Properties predicted by machine learning for known or invented materials

formula  symmetry  functional  result
F-43m CdS(110) on Pmc21 InGaN2(100) [wurtzite (11-20)]  -  ML-r2SCAN+rVV10 with HSE06 band edges  valence band lineup (CdS measured from InGaN2) -0.26 eV
Sn3Ni12Nb  No. 25  ML-r2SCAN  bulk elastic modulus 198 GPa